Crystal & Theory & Remark & Work of separation [J/m^2] \\
\hline
AgMg(110)/Ta$_2$O$_5$(100) (B-type pentoxide type) interface & ML-r2SCAN+rVV10 & this method failed a lab check & 1.03 \\
Cu$_3$Au(111)/HfO$_2$(101) (tetragonal zirconia structure) interface & ML-r2SCAN+rVV10 & this method failed a lab check & 0.85 \\
AgMg(110)/AlF$_3$(01$\bar{1}$2) (rhombohedral trifluoride type) interface & ML-r2SCAN+rVV10 & this method failed a lab check & 0.69 \\
Ta(110) on TaSi2(10−11) (C40 structure) & ML-r2SCAN+rVV10 & this method failed a lab check & 4.31 \\